Estimated by a model fitted to DFT

At the ML-estimated r2SCAN+rVV10 level, the interface between Ga(010) and TeO₂(101) (remark: this method failed a lab check: a work of adhesion's change between two substrates) shows an ideal work of separation (W_sep) of 0.63 J/m^2.
At the ML-estimated r2SCAN+rVV10 level, A15 Cr₃Si(110) on top of cubic CoSi(110) shows a separation work of 5.64 J/m^2.
At the ML-estimated r2SCAN+rVV10 level, Fm-3m ZrN(100) on Pm-3m MgPd(110) shows a separation work of 1.84 J/m^2.
At the ML-estimated r2SCAN+rVV10 level, P-3m1 SrMg2N2(10-11) on Fd-3m C(100) shows a separation work of 1.17 J/m^2.
According to ML-estimated r2SCAN+rVV10, orthorhombic Ir₃Si₄(100) on top of monoclinic Pt₆Si₅(001) has a separation work of 3.09 J/m^2.
According to ML-estimated r2SCAN+rVV10, hexagonal Pd₂Ge(112̄1) on top of A15 Cr₃Si(110) has a separation work of 3.98 J/m^2.
At the ML-estimated r2SCAN+rVV10 level, Pm-3m ErMg(100) on P63/mmc Re(10-10) shows a separation work of 3.63 J/m^2.
According to ML-estimated r2SCAN+rVV10, orthorhombic ZrSi(010) on top of orthorhombic ZnGeN₂(100) (remark: this method failed a lab check: work of separation) has a separation work of 2.27 J/m^2.
At the ML-estimated r2SCAN+rVV10 level, cubic Pd₃Sn(111) on top of tetragonal Sr₂Nb₅O₉(001) shows a separation work of 1.41 J/m^2.
According to ML-estimated r2SCAN+rVV10, L10 MnPt(101) on top of orthorhombic PdF₄(010) (remark: this method failed a lab check: work of separation) has a separation work of 4.17 J/m^2.
According to ML-estimated r2SCAN+rVV10, fcc Pt(111) on top of monoclinic BiO₂(111̄) (remark: this method failed a lab check: work of separation) has a separation work of 1.45 J/m^2.
At the ML-estimated r2SCAN+rVV10 level, monoclinic BiVO₄(010) on top of cubic C(110) shows a separation work of 2 J/m^2.
According to ML-estimated r2SCAN+rVV10, AuCu3-type TmIn₃(110) on top of tetragonal TaP(001) has a separation work of 3.36 J/m^2.
At the ML-estimated r2SCAN+rVV10 level, rock-salt NdS(100) on top of tetragonal ZrSiSe(001) shows a separation work of 0.74 J/m^2.
At the ML-estimated r2SCAN+rVV10 level, tetragonal Mo₃B₂(201) on top of cubic MgPd(110) shows a separation work of 3.39 J/m^2.
According to ML-estimated r2SCAN+rVV10, Fm-3m ZrO2(110) on P2/c Lu2WO6(001) has a separation work of 3.17 J/m^2.
According to ML-estimated r2SCAN+rVV10, monoclinic MoO₂(100) on top of cubic GaAs(110) (remark: this method failed a lab check: work of separation) has a separation work of 0.62 J/m^2.
At the ML-estimated r2SCAN+rVV10 level, TiSi₂(111) [Fddd] on top of orthorhombic LaRh(001) shows a separation work of 3.01 J/m^2.
According to ML-estimated r2SCAN+rVV10, hexagonal Mg(101̄0) on top of orthorhombic Pd₇Se₄(110) has a separation work of 2.73 J/m^2.
At the ML-estimated r2SCAN+rVV10 level, rhombohedral Sb(0001) on top of tetragonal Ba₂PbO₄(110) (remark: this method failed a lab check: work of separation) shows a separation work of 0.64 J/m^2.
At the ML-estimated r2SCAN+rVV10 level, TiAl(101) on C-ended W2C(110) (ζ-Fe2N structure) (remark: this method has passed no lab check, and failed one on pairs that react) shows an ideal work of separation (W_sep) of 3.69 J/m^2.
According to ML-estimated r2SCAN+rVV10, I4/mmm In(101) on Cmcm ScGe2(021) has a separation work of 1.31 J/m^2.
According to ML-estimated r2SCAN+rVV10, rhombohedral AgScO₂(112̄0) on top of tetragonal MgF₂(100) has a separation work of 0.89 J/m^2.
According to ML-estimated r2SCAN+rVV10, the interface between CoAl(110) and IrO₂(100) (remark: this method has passed no lab check, and failed one on pairs that react) has an ideal work of separation (W_sep) of 3.65 J/m^2.
According to ML-estimated r2SCAN+rVV10, Fm-3m HfB12(110) on Pm-3m BaSnO3(110) (remark: this method failed a lab check: work of separation) has a separation work of 3.29 J/m^2.
According to ML-estimated r2SCAN+rVV10, tetragonal Hf₃Te₂(001) on top of L21 Co₂MnAl(100) has a separation work of 1.26 J/m^2.
According to ML-estimated r2SCAN+rVV10, Pnma NdRhO3(100) on I-43d Th3P4(110) has a separation work of 2.8 J/m^2.
At the ML-estimated r2SCAN+rVV10 level, β-Mo₂N(001) on top of cubic BaO(100) (remark: this method failed a lab check: work of separation) shows a separation work of 1.08 J/m^2.
At the ML-estimated r2SCAN+rVV10 level, orthorhombic HfSi(001) on top of tetragonal Bi₂O₂Te(112) (remark: this method failed a lab check: work of separation) shows a separation work of 1.87 J/m^2.
At the ML-estimated r2SCAN+rVV10 level, tetragonal Cu₂ZnSnSe₄(100) on top of zinc-blende BeTe(100) shows a separation work of 1.32 J/m^2.
At the ML-estimated r2SCAN+rVV10 level, rhombohedral HgIn(011̄2) on top of hexagonal Sr(0001) shows a separation work of 1.64 J/m^2.
According to ML-estimated r2SCAN+rVV10, Fm-3m Ir(110) on Pm-3m Ti3InN(100) has a separation work of 5.29 J/m^2.